Estimates for ideal, clean interfaces

Crystal; Method; Work per unit area to separate the interface into two free surfaces [J m-2]
orthorhombic ZrPtGe(100)/cubic SrHg(110); estimated r2SCAN+rVV10; 1.94
Pmmn RuB2(001) on P6222 NbSi2(10-10); estimated r2SCAN+rVV10; 4.85